Machine-learning estimates, not calculations

estimated HSE06 run on rhombohedral lanthanum aluminate [R3̄c, No. 167], potassium–tungsten defect pair (Kᵢ–W_Al) finished: binding energy for W_Al⁻ + Kᵢ⁺ → (W_Al–Kᵢ)⁰ (> 0 is attractive) = 0.4 eV
ML-estimated HSE06 run on wurtzite GaN [P63mc], Mg on Ga's site next to interstitial H finished: binding energy for E_F at the CBM (> 0 is attractive) = 0.38 eV
ML-HSE06 run on beta-Ga2O3 [C2/m], O on Ga's site next to Ta on Ga's site finished: binding energy for O_Ga⁻ + Ta_Ga⁰ → (O_Ga–Ta_Ga)⁻ (> 0 is attractive) = 2.16 eV
ML-predicted HSE06 run on monoclinic HfO2 [P21/c], W on Hf's site next to interstitial Mn finished: binding energy for W_Hf⁰ + Mnᵢ⁰ → (W_Hf–Mnᵢ)⁰ (> 0 is attractive) = 0.54 eV